Approximate values from a learned model for known or invented materials (not first-principles results):

| crystal | functional | remark | electron injection barrier [eV] |
|---|---|---|---|
| Th(111)/Gd₃BiO₃(001) interface | ML-r2SCAN+rVV10 with HSE06 band edges | this method failed a lab check; 4f levels left out | 0.73 |
| Pm-3m AuZn(110) on P42/mnm GeO2(100) | ML-r2SCAN+rVV10 with HSE06 band edges | this method failed a lab check | -0.08 |
| LaRh₂(110)/FeSe₂(010) interface | ML-r2SCAN+rVV10 with HSE06 band edges | this method failed a lab check | 1.18 |
| TaNi₂(110)/PbS(110) interface | ML-r2SCAN+rVV10 with HSE06 band edges | this method failed a lab check | -0.26 |